Estimated by a model fitted to DFT

LaTe(100) (Fm-3m)/LaSn3(110) (Pm-3m) junction by ML-estimated r2SCAN+rVV10 -> W_sep 1.13 J/m2